Estimates, from a fitted model

For each compound: ML-estimated band gap [eV]; ML-estimated coefficient of linear thermal expansion [10⁻⁶/K]; ML-estimated Debye temperature [K]; ML-estimated volume per atom [Å^3]; ML-estimated thermal conductivity [W m⁻¹ K⁻¹]
Pt$_{2}$SrSe$_{3}$ | 1.1, 13, 169, 24, 1.5
LiTi2Si9N15 | 3.6, 4.1, 835, 10.7, 10
Mg8As3ZnN11 | 3.6, 6.5, 632, 12.1, 9
K0.95Cs0.05YTe2O6 | 3.7, 18, 261, 17.5, 1.4
H7Mg2PdPr | 1.1, 17, 422, 10.4, 5.1
AlK$_{6}$Sb$_{3}$ | 1.0, 32, 171, 37, 0.78
ScPrMg$_{2}$S$_{5}$ | 2.4, 12, 360, 21, 1.3
NiCuS$_{2}$As | 0.80, 11, 318, 16.5, 2.4
KAsP$_{2}$S$_{6}$ | 2.8, 22, 207, 24, 1.2
MoScN$_{3}$ | 1.5, 7.9, 472, 12.5, 10
ReNF$_{4}$ | 3.3, 25, 177, 15.0, 1.7
K$_{0.7}$Cs$_{0.3}$GdCdTe$_{3}$ | 2.0, 21, 144, 35, 0.73
Cu$_{1.9}$Sb$_{0.1}$O | 2.3, 2.9, 199, 13.1, 2.6
V$_{2}$Ta$_{2}$SrH$_{4}$O$_{13}$ | 2.8, 9, 358, 12.3, 2.0
Pd$_{3}$SeN$_{6}$ | 1.6, 11, 263, 13.9, 12
BiCuSN | 0.79, 10, 226, 17.6, 2.3